Estimated by a model fitted to DFT

monoclinic ZrO2, substitutional N on the O site immediately neighbouring a single Na interstitial by surrogate HSE06 (remark: shallow levels aren't counted) => transition level below conduction band (+3/0) 3.61 eV
corundum (Al2O3), scandium atom occupying an aluminum site next to interstitial carbon by ML-estimated HSE06 (remark: shallow levels aren't counted) => energy of the 0/-1 transition below the conduction band bottom 3.07 eV